Estimated by a model fitted to DFT

Pm-3m PdCu3 (111)/C2/m MgV2O6 (10-1) junction; estimated r2SCAN+rVV10 (remark: this method failed a lab check: work of separation); interfacial work of separation 1.02 J/m²
Pm-3m Cu3Au(111) on R3m MoS2(0001); estimated r2SCAN+rVV10 (remark: this method failed a lab check: work of separation); interfacial work of separation 0.94 J/m²
Fd-3m YIr2 (100)/Fm-3m Ar (110) junction; estimated r2SCAN+rVV10 (remark: this method failed a lab check: work of separation); interfacial work of separation 0.24 J/m²
I4/mmm Gd2BiO2(001) on Fd-3m C(100); estimated r2SCAN+rVV10 (remark: this method failed a lab check: work of separation); interfacial work of separation 3.8 J/m²
R-3c Zr3O (0001)/C2/m TaTe2 (20-1) junction; estimated r2SCAN+rVV10; interfacial work of separation 1.85 J/m²
Im-3m V (110)/I4/mmm Ba2PbO4 (001) junction; estimated r2SCAN+rVV10 (remark: this method failed a lab check: work of separation); interfacial work of separation 3.22 J/m²
Pm-3m Pd3Sn (110)/I41/amd YSi2 (103) junction; estimated r2SCAN+rVV10; interfacial work of separation 3.17 J/m²
P21/m ZrSe3 (001)/Pnma Sb2S3 (100) junction; estimated r2SCAN+rVV10; interfacial work of separation 0.24 J/m²
Fd-3m LaRh2 (110)/Pm-3m TbHg (110) junction; estimated r2SCAN+rVV10; interfacial work of separation 3.07 J/m²
P63/mmc PtSn (10-10)/Pnma NiSi (001) junction; estimated r2SCAN+rVV10; interfacial work of separation 2.16 J/m²
Fm-3m PtSn2 (110)/Pnma SnSe (100) junction; estimated r2SCAN+rVV10 (remark: this method failed a lab check: work of separation); interfacial work of separation 0.61 J/m²
P63/mmc WB2 (0001)/P42/mnm MgF2 (100) junction; estimated r2SCAN+rVV10 (remark: this method failed a lab check: work of separation); interfacial work of separation 0.76 J/m²
Pnma Ni3B(010) on Pnma BaI2(001); estimated r2SCAN+rVV10 (remark: this method failed a lab check: work of separation); interfacial work of separation 1.27 J/m²
Fm-3m Rb2Se (110)/P63/mmc LiO (0001) junction; estimated r2SCAN+rVV10; interfacial work of separation 0.97 J/m²
Fm-3m Co2FeAl (100)/R-3c LaAlO3 (01-12) junction; estimated r2SCAN+rVV10 (remark: this method failed a lab check: work of separation); interfacial work of separation 1.34 J/m²
Pm-3m YPd3 (111)/Cmcm NiB (010) junction; estimated r2SCAN+rVV10; interfacial work of separation 2.91 J/m²
I4/mcm Cr5B3 (112)/R-3m Bi2Te2Se (0001) junction; estimated r2SCAN+rVV10 (remark: this method failed a lab check: work of separation); interfacial work of separation 2.47 J/m²
Pm-3m SrTl(111) on Cmc21 Ge2ON2(100); estimated r2SCAN+rVV10 (remark: this method failed a lab check: work of separation); interfacial work of separation 3.02 J/m²
P63/mmc Co(10-11) on P213 RuSi(100); estimated r2SCAN+rVV10 (remark: this method failed a lab check: work of separation); interfacial work of separation 4.14 J/m²
P63mc KSnAs (10-10)/P63/mmc BaAgP (10-10) junction; estimated r2SCAN+rVV10; interfacial work of separation 0.68 J/m²
Pm-3m SrHg (100)/P4/nmm LaOF (001) junction; estimated r2SCAN+rVV10 (remark: this method failed a lab check: work of separation); interfacial work of separation 1.06 J/m²
Fm-3m Rb2O (111)/Cmcm SnSe (010) junction; estimated r2SCAN+rVV10; interfacial work of separation 0.34 J/m²
Ti(0001) on YF3(010) (β-YF3 structure); estimated r2SCAN+rVV10 (remark: this method failed a lab check: a work of adhesion's change between two substrates); interfacial work of separation 0.93 J/m²
Pm-3m HoHg (110)/Immm CsS (011) junction; estimated r2SCAN+rVV10 (remark: this method failed a lab check: work of separation); interfacial work of separation 1.17 J/m²
Fm-3m Al (100)/Fd-3m CoCr2O4 (100) junction; estimated r2SCAN+rVV10 (remark: this method failed a lab check: work of separation); interfacial work of separation 2.61 J/m²
Fm-3m PbTe (100)/Pn-3m Ag2O (110) junction; estimated r2SCAN+rVV10; interfacial work of separation 1.12 J/m²
Pm-3n Nb3Ge (111)/P-3m1 CaMg2N2 (0001) junction; estimated r2SCAN+rVV10 (remark: this method failed a lab check: work of separation); interfacial work of separation 2.41 J/m²
film of Rh (001) on rock salt-type CaO (110); estimated r2SCAN+rVV10 (remark: this method failed a lab check: a work of adhesion's change between two substrates); interfacial work of separation 1.77 J/m²
Fm-3m Ag (111)/Pca21 ZrO2 (110) junction; estimated r2SCAN+rVV10 (remark: this method failed a lab check: work of separation); interfacial work of separation 0.95 J/m²
Pm-3m ZrRh3 (111)/P4/mmm NbIr (101) junction; estimated r2SCAN+rVV10; interfacial work of separation 5.29 J/m²
Fm-3m Rh (111)/F-43m BeS (100) junction; estimated r2SCAN+rVV10 (remark: this method failed a lab check: work of separation); interfacial work of separation 1.92 J/m²
Im-3m Mo(110) on I4/m Hf5Te4(100); estimated r2SCAN+rVV10; interfacial work of separation 2.1 J/m²